Machine-learning estimates, not calculations

According to ML-estimated hybrid DFT (HSE06), a F interstitial defect paired with a F interstitial defect (Fᵢ–Fᵢ) in wurtzite ZnO [P6₃mc] has a binding energy Eb for (Fᵢ–Fᵢ)′′ formed from Fᵢ′ + Fᵢ′ (energy cost of separating the pair) of -0.06 eV.
According to ML-estimated hybrid DFT (HSE06), a N interstitial defect paired with a Mg substitutional on Sn (Nᵢ–Mg_Sn) in tetragonal rutile SnO₂ has a binding energy Eb for neutral pair from neutral constituents (energy cost of separating the pair) of 4.01 eV.
At the ML-predicted hybrid DFT (HSE06) level, a Fe interstitial defect paired with a B substitutional on Mg (Feᵢ–B_Mg) in rock salt MgO shows a binding energy Eb for (B_Mg–Feᵢ)′ formed from B_Mg′ + Feᵢ× (energy cost of separating the pair) of 2.48 eV.
According to surrogate hybrid DFT (HSE06), a Mn interstitial defect paired with a La substitutional on Al (Mnᵢ–La_Al) in sapphire (Al₂O₃) has a binding energy Eb for neutral pair from neutral constituents (energy cost of separating the pair) of 0.3 eV.
At the ML-predicted hybrid DFT (HSE06) level, Sr on Ga's site next to W on Ga's site in wurtzite GaN [P63mc] shows a binding energy Eb for (Sr_Ga–W_Ga)• formed from Sr_Ga′ + W_Ga•• (energy cost of separating the pair) of 1.14 eV.
At the ML-predicted hybrid DFT (HSE06) level, the O self-interstitial paired with a Re substitutional on Hf (Oᵢ–Re_Hf) in m-HfO₂ shows a binding energy Eb for (Re_Hf–Oᵢ)′′′ formed from Re_Hf′ + Oᵢ′′ (energy cost of separating the pair) of -0.16 eV.
According to estimated hybrid DFT (HSE06), Fe on Sc's site next to Sr on Sc's site in cubic Sc2O3 [Ia-3] has a binding energy Eb for EF at the CBM (energy cost of separating the pair) of -0.4 eV.
At the surrogate hybrid DFT (HSE06) level, a Ge substitutional on Al paired with antisite Al on the N sublattice (Ge_Al–Al_N) in wurtzite AlN [P6₃mc] shows a binding energy Eb for (Al_N–Ge_Al)′ formed from Al_N′′ + Ge_Al• (energy cost of separating the pair) of 2.85 eV.
According to estimated hybrid DFT (HSE06), Mo on Cd's site next to interstitial F in zinc-blende CdTe [F-43m] has a binding energy Eb for (Mo_Cd–Fᵢ)× formed from Mo_Cd• + Fᵢ′ (energy cost of separating the pair) of 0.42 eV.
According to ML-predicted hybrid DFT (HSE06), a Te substitutional on O paired with a Si substitutional on Y (Te_O–Si_Y) in C-type Y₂O₃ has a binding energy Eb for (Si_Y–Te_O)• formed from Si_Y• + Te_O× (energy cost of separating the pair) of 1.7 eV.
According to estimated hybrid DFT (HSE06), Cd on In's site next to N on O's site in bixbyite In2O3 [Ia-3] has a binding energy Eb for (Cd_In–N_O)•••• formed from Cd_In× + N_O•••• (energy cost of separating the pair) of 2.38 eV.
According to ML-predicted hybrid DFT (HSE06), Ca on Zr's site next to Ge on Si's site in ZrSiO4 [I41/amd] has a binding energy Eb for (Ca_Zr–Ge_Si)′ formed from Ca_Zr′ + Ge_Si× (energy cost of separating the pair) of 0.21 eV.
At the estimated hybrid DFT (HSE06) level, a substitutional Y dopant paired with a substitutional Bi dopant (Y_Ge–Bi_Ge) in diamond-cubic Ge shows a binding energy Eb for neutral pair from neutral constituents (energy cost of separating the pair) of 1.18 eV.
At the ML-predicted hybrid DFT (HSE06) level, a H interstitial defect paired with a Sc substitutional on Si (Hᵢ–Sc_Si) in quartz (SiO₂) [P3₂21] shows a binding energy Eb for (Sc_Si–Hᵢ)′′ formed from Sc_Si′ + Hᵢ′ (energy cost of separating the pair) of -0.54 eV.
At the surrogate hybrid DFT (HSE06) level, an Y substitutional on In paired with a Si substitutional on Ga (Y_In–Si_Ga) in InGaZnO₄ [P2/m] (an ordered alloy) shows a binding energy Eb for (Si_Ga–Y_In)• formed from Si_Ga• + Y_In× (energy cost of separating the pair) of 0.11 eV.
According to ML-hybrid DFT (HSE06), a substitutional Zr dopant paired with a substitutional Sn dopant (Zr_C–Sn_C) in diamond (C) has a binding energy Eb for EF at the CBM (energy cost of separating the pair) of -1.31 eV.
At the ML-predicted hybrid DFT (HSE06) level, a Se substitutional on C paired with a S substitutional on Si (Se_C–S_Si) in 4H-SiC shows a binding energy Eb for neutral pair from neutral constituents (energy cost of separating the pair) of 1.68 eV.
According to surrogate hybrid DFT (HSE06), a Lu substitutional on Zr paired with a La substitutional on Hf (Lu_Zr–La_Hf) in HfZrO₄ [Pc] (an ordered alloy) has a binding energy Eb for (La_Hf–Lu_Zr)• formed from La_Hf• + Lu_Zr× (energy cost of separating the pair) of 0.81 eV.
At the ML-predicted hybrid DFT (HSE06) level, a Cu vacancy paired with a Fe substitutional on Cu (V_Cu–Fe_Cu) in Cu₂O [Pn3̄m] shows a binding energy Eb for (Fe_Cu–V_Cu)× formed from Fe_Cu• + V_Cu′ (energy cost of separating the pair) of 0.81 eV.
According to surrogate hybrid DFT (HSE06), Sr on Ce's site next to interstitial N in ceria (CeO2) [Fm-3m] has a binding energy Eb for (Sr_Ce–Nᵢ)′′ formed from Sr_Ce′′ + Nᵢ× (energy cost of separating the pair) of 0.39 eV.
At the ML-estimated hybrid DFT (HSE06) level, a P substitutional on N paired with a Nb substitutional on B (P_N–Nb_B) in h-BN shows a binding energy Eb for (Nb_B–P_N)′′ formed from Nb_B′′ + P_N× (energy cost of separating the pair) of 1.74 eV.
According to ML-hybrid DFT (HSE06), a Li interstitial defect paired with a C interstitial defect (Liᵢ–Cᵢ) in rutile GeO₂ [P4₂/mnm] has a binding energy Eb for neutral pair from neutral constituents (energy cost of separating the pair) of 0.89 eV.
At the estimated hybrid DFT (HSE06) level, a Cl interstitial defect paired with a Li substitutional on Ga (Clᵢ–Li_Ga) in monoclinic Ga₂O₃ shows a binding energy Eb for (Li_Ga–Clᵢ)′ formed from Li_Ga′′ + Clᵢ• (energy cost of separating the pair) of 1.97 eV.
At the estimated hybrid DFT (HSE06) level, a N interstitial defect paired with a Zr substitutional on Ti (Nᵢ–Zr_Ti) in anatase TiO₂ shows a binding energy Eb for (Zr_Ti–Nᵢ)• formed from Zr_Ti× + Nᵢ• (energy cost of separating the pair) of 0.05 eV.
At the surrogate hybrid DFT (HSE06) level, Ga on O's site next to Nb on Zr's site in monoclinic ZrO2 [P21/c] shows a binding energy Eb for Fermi level at the host's own trapped hole's level (energy cost of separating the pair) of -0.51 eV.
According to estimated hybrid DFT (HSE06), a Zr substitutional on La paired with a Mo substitutional on Al (Zr_La–Mo_Al) in rhombohedral perovskite LaAlO₃ has a binding energy Eb for (Mo_Al–Zr_La)• formed from Mo_Al× + Zr_La• (energy cost of separating the pair) of 0.26 eV.
According to ML-predicted hybrid DFT (HSE06), an Y substitutional on Si paired with antisite Si on the N sublattice (Y_Si–Si_N) in beta-Si₃N₄ has a binding energy Eb for (Si_N–Y_Si)′′ formed from Si_N′ + Y_Si′ (energy cost of separating the pair) of -0.69 eV.
According to ML-hybrid DFT (HSE06), a substitutional Pt dopant paired with a substitutional Cr dopant (Pt_Si–Cr_Si) in c-Si has a binding energy Eb for EF at midgap (energy cost of separating the pair) of 1.01 eV.
At the ML-predicted hybrid DFT (HSE06) level, an As vacancy paired with antisite As on the Ga sublattice (V_As–As_Ga) in ZB GaAs shows a binding energy Eb for EF at midgap (energy cost of separating the pair) of 1.49 eV.